Estimated by a model fitted to DFT

surrogate HSE06 gives C_{Sn}–Liᵢ in rutile O₂Sn (space group P4₂/mnm, No. 136) a binding energy of the complex (neutral defects, positive means attraction) of 0.88 eV.

estimated HSE06 gives Li on Si's site next to Li on Si's site in β-Si3N4 (space group P63/m) a binding energy of the complex (Li_{Si}⁻ + Li_{Si}⁻ -> (Li_{Si}-Li_{Si})²⁻, positive means attraction) of 1.13 eV.

ML-estimated HSE06 gives a vacancy of N next to interstitial Li in wurtzite GaN (space group P63mc) a binding energy of the complex (E_F at the CBM, positive means attraction) of 1.29 eV.

ML-HSE06 gives Lu_{Si}–Sc_{Si} in zircon-type O₄SiZr a binding energy of the complex (Lu_{Si}⁺ + Sc_{Si}⁺ -> (Lu_{Si}-Sc_{Si})²⁺, positive means attraction) of 0.47 eV.

surrogate HSE06 gives C on O's site next to P on Ga's site in beta-Ga2O3 (space group C2/m) a binding energy of the complex (E_F at midgap, positive means attraction) of -0.04 eV.

estimated HSE06 predicts that Sn_{La}–Fᵢ in rhombohedral AlLaO₃ has a binding energy of the complex (Sn_{La}⁺ + Fᵢ⁺ -> (Sn_{La}-Fᵢ)²⁺, positive means attraction) of 0.26 eV.

surrogate HSE06 predicts that Fᵢ–Naᵢ in c-AsB has a binding energy of the complex (E_F at midgap, positive means attraction) of 0.9 eV.

surrogate HSE06 predicts that Ca_{Mo}–Na_{Mo} in 2H-MoS₂ has a binding energy of the complex (E_F at the CBM, positive means attraction) of -0.92 eV.